Surrogate-model predictions

monoclinic HfO2, W atom occupying a Hf lattice site neighboring a W atom occupying a Hf lattice site (W_Hf–W_Hf); ML-estimated HSE06; E_b (isolated defects minus complex) for (W_Hf–W_Hf)[2+] from W_Hf[1+] + W_Hf[1+] 0.09 eV
ZrSiO4 (I4_1/amd), Mn at an interstitial site neighboring Be at an interstitial site (Mn_i–Be_i); estimated HSE06; E_b (isolated defects minus complex) for (Be_i–Mn_i)[2+] from Be_i[2+] + Mn_i[0] 0.5 eV
wurtzite AlN (P6_3mc), Be at an interstitial site neighboring a Nb atom occupying an Al lattice site (Be_i–Nb_Al); ML-predicted HSE06; E_b (isolated defects minus complex) for (Nb_Al–Be_i)[3+] from Nb_Al[1+] + Be_i[2+] -0.82 eV
wurtzite ZnO (P6_3mc), Co at an interstitial site neighboring an Ag atom occupying a Zn lattice site (Co_i–Ag_Zn); ML-predicted HSE06; E_b (isolated defects minus complex) for neutral defects 2.3 eV
monoclinic ZrO2, Sc atom occupying a Zr lattice site neighboring a Mo atom occupying a Zr lattice site (Sc_Zr–Mo_Zr); surrogate HSE06; E_b (isolated defects minus complex) for n-type limit, E_F = E_c -0.15 eV
bixbyite In2O3 (Ia-3), Ni at an interstitial site neighboring a Mo atom occupying an In lattice site (Ni_i–Mo_In); estimated HSE06; E_b (isolated defects minus complex) for E_F = E_v + E_g/2 -1.61 eV
2H-WSe2 (P63/mmc), I on Se's site next to N on Se's site; ML-estimated HSE06; E_b (isolated defects minus complex) for E_F = E_v + E_g/2 0.55 eV
cubic Y2O3 (Ia-3), Zn atom occupying an Y lattice site neighboring a B atom occupying an Y lattice site (Zn_Y–B_Y); ML-estimated HSE06; E_b (isolated defects minus complex) for (B_Y–Zn_Y)[1+] from B_Y[1+] + Zn_Y[0] 1.07 eV